Surrogate-model predictions

When the carbon–gallium complex (C_As–Ga_As) in zinc-blende gallium arsenide [F-43m] is calculated with surrogate HSE, the binding energy (positive if they attract) (C_As(-1) + Ga_As(-1) → C_As–Ga_As(-2)) is -0.11 eV.